Estimates, from a fitted model

ML-estimated Vickers hardness [HV]:
Sc2SnIrPd5 476
Ti0.8V0.2C (Fm-3m) 3338
tetragonal ordered Ge0.5Si0.5O2 (I4_1/amd, No. 141) 1400
Zn(FeB)2 994
CdTeAu 142
NaHgAsO4 226
ZrRh2Ge 729
Ga4SiTe3 241
orthorhombic SrDyCuRh3 (Pnma, No. 62) 447